ML-r²SCAN gives RbCoZnH6 [P-1] an estimated band gap of 2.2 eV.